# Neural-network predictions for materials that may not exist (not calculations)

At the ML-r²SCAN+rVV10 level, Eu₂SiSe₄ (space group P2₁/m, monoclinic) (remark: without LO-TO splitting) shows a highest zone-center phonon of 449 cm⁻¹.